These calculated values have been blurred a little, so none is exact.

Within approximate r2SCAN+rVV10 with HSE06 band edges, the conduction-band edge of PbI2 above that of SbI3 for the PbI2/SbI3 vdW heterojunction comes to about 0.15 eV.
We report the approximate r2SCAN+rVV10 with HSE06 band edges conduction-band edge of Mo0.25W0.75S2 above that of ZrS2 for the Mo0.25W0.75S2/ZrS2 vdW heterojunction as about 0.9 eV.
We report the approximate r2SCAN+rVV10 with HSE06 band edges conduction-band edge of SnS above that of MoSe2 for the SnS/MoSe2 vdW heterojunction as 0.40 eV.
As for the MgBr2/MoSi2N4 vdW heterojunction, the conduction-band edge of MgBr2 above that of MoSi2N4 with approximate r2SCAN+rVV10 with HSE06 band edges comes out at 1.28 eV.
In this work, the conduction-band edge of HfSeS above that of PdS2 for HfSeS on PdS2 at the approximate r2SCAN+rVV10 with HSE06 band edges level is -0.9 eV.
Applied to the PtTeS/WS2 vdW heterojunction, approximate r2SCAN+rVV10 with HSE06 band edges gives the conduction-band edge of PtTeS above that of WS2 as about -1.49 eV.
According to approximate r2SCAN+rVV10 with HSE06 band edges, the conduction-band edge of BN above that of HfSe2 for the BN/HfSe2 vdW heterojunction equals 3.97 eV.
Evaluating the conduction-band edge of BiTeCl above that of phosphorene for the BiTeCl/phosphorene vdW heterojunction (remark: unreliable, as it has next to no gap) with approximate r2SCAN+rVV10 with HSE06 band edges gives -1.68 eV.
Evaluating the conduction-band edge of PbBi2Te4 above that of WSi2N4 for the PbBi2Te4/WSi2N4 vdW heterojunction with approximate r2SCAN+rVV10 with HSE06 band edges gives about -2.02 eV.
When the SiH/ZrS3 vdW heterojunction is treated with approximate r2SCAN+rVV10 with HSE06 band edges, the conduction-band edge of SiH above that of ZrS3 is 2.1 eV.
Our approximate r2SCAN+rVV10 with HSE06 band edges estimate of the conduction-band edge of ZrSeS above that of PtTe2 for the ZrSeS/PtTe2 vdW heterojunction (remark: unreliable, as it has next to no gap) is -0.5 eV.
For reference, the approximate r2SCAN+rVV10 with HSE06 band edges conduction-band edge of WSeS above that of Mo0.75W0.25Se2 for the WSeS/Mo0.75W0.25Se2 vdW heterojunction is -0.61 eV.
The approximate r2SCAN+rVV10 with HSE06 band edges result for the conduction-band edge of SnO above that of phosphorene of the SnO/phosphorene vdW heterojunction is about 1.45 eV.
Q: What is the approximate r2SCAN+rVV10 with HSE06 band edges conduction-band edge of HfNI above that of MoSe2 for the HfNI/MoSe2 vdW heterojunction? A: about 0.3 eV.
Note on the HfSSe/arsenene vdW heterojunction: conduction-band edge of HfSSe above that of arsenene with approximate r2SCAN+rVV10 with HSE06 band edges is about -1.53 eV.
For the MoSSe/HfSe2 vdW heterojunction, we find the approximate r2SCAN+rVV10 with HSE06 band edges conduction-band edge of MoSSe above that of HfSe2 to be about 1.14 eV.
